Neural-network predictions.

[ML-DFT (PBEsol)] Nd2Zr2Re2P4N (Pma2), (110) surface: specific surface energy = 1.5 J/m^2
[ML-r2SCAN+rVV10] Al6Cu3Co (21-30) (P3m1): specific surface energy = 1.8 J/m^2
[ML-r2SCAN meta-GGA] BeLiN (0001) (R3m): specific surface energy = 0.7 J/m^2
[ML-r2SCAN meta-GGA] InVZr2 (221) (Cmcm): specific surface energy = 1.7 J/m^2
[ML-r2SCAN+rVV10] SrCd2CuS4 (001) (Cm): specific surface energy = 0.6 J/m^2
[ML-r2SCAN meta-GGA] Zr2NiLaN4 (010) (Cmcm): specific surface energy = 1.4 J/m^2
[ML-r2SCAN meta-GGA] Ti3Bi2O9 (10-10) (P3c1): specific surface energy = 0.9 J/m^2
[ML-r2SCAN meta-GGA] Ni23Cr3Li2Sb7O43 (110) (C2/c): specific surface energy = 1.2 J/m^2